ML estimates for materials that may not exist:

C5H6N3CsO7 in P2_1/m, monoclinic; ML-r2SCAN + SOC; valence-band spin-splitting coefficient α: 0.000 eV Å